Estimates from a network trained on simulations for known or invented materials:

Ra2Ba3Ta4O15 in P-3m1, (10-11) surface, from the bulk band edges by ML-HSE06 → ionization energy 6.02 eV
Ho in Fm-3m, dilute solid solution of strontium by ML-r2SCAN → heat of solution from its element 0.89 eV
BaCdPoTe in Cmcm, (110) surface by ML-r²SCAN+rVV10 → ionization energy 4.68 eV
amorphous Pb26Sn8As57Sb9 by ML-r²SCAN+rVV10 (remark: a learned potential made the glass) → density 6.68 g/cm³
amorphous (TiO2)0.773(ZnO)0.196(Ga2O3)0.031 by ML-r²SCAN+rVV10 (remark: a learned potential made the glass) → Young's modulus 118 GPa
SnSe2 monolayer contacted by Co(0001) by ML-r²SCAN+rVV10 with HSE06 band edges (remark: this method failed a lab check) → electron barrier 0.12 eV
ordered ZnTe0.875S0.125 in F-43m, temp. 300 K by ML-r²SCAN+rVV10 → isotopically pure lattice thermal conductivity 10.8 W/(m K)
ordered Mg0.8Hg0.2S in I4/m, mercury interstitial (Hg_i) by ML-HSE06 (remark: further charges may be stable) → transition level above valence band (+1/0) 1.64 eV
Li2CdSiO4 in I-42m, (100) surface by ML-r2SCAN → ionization energy 6.73 eV
SrMoO4 in P-1 by ML-HSE06 → estimated band gap 5.47 eV
amorphous (SiO2)0.788(Ta2O5)0.212 by ML-r²SCAN+rVV10 (remark: a learned potential made the glass) → density 4.12 g/cm³
Hf5B6 in Cmmm, (0 2 1) facet by ML-r2SCAN → adsorption energy of O by r2SCAN -3.18 eV
Ga3La in Pmmm by ML-r2SCAN → estimated band gap 0.00 eV
ThRuH6 in R-3m by ML-r2SCAN → hole mass 2.49 m_e
SrF2(110)/In4Se3(010) stack by ML-r²SCAN+rVV10 with HSE06 band edges → valence offset (film less substrate) -5.11 eV
Co3Ni10Pt5N2 in Pmmm by ML-r2SCAN → energy of formation -0.03 eV/atom